Estimated by a model fitted to DFT

Task: estimate the estimated HSE06 result for Ti_int carrying total charge +3 in In2O3 (bixbyite).
Answer: migration barrier 1.46 eV

Q: What does ML-estimated r2SCAN give for interstitial B diffusion in Ir [Fm-3m] (fcc)?
A: The energy barrier for diffusion (excluding formation) is 1.4 eV.